Approximate values from a learned model for real and hypothetical materials (not calculations)

According to ML-HSE06, tetragonal Ni18SnMo3S21 [No. 119] has an estimated band gap of 0.05 eV.
At the ML-HSE06 level, K3MgZnCAs2 [C2] shows an estimated band gap of 1.38 eV.
According to ML-HSE06, monoclinic Bi5TiNbWO15 [No. 5] has an estimated band gap of 3.49 eV.
According to ML-HSE06, monoclinic S2VO3(PO4) [No. 8] has an estimated band gap of 2.52 eV.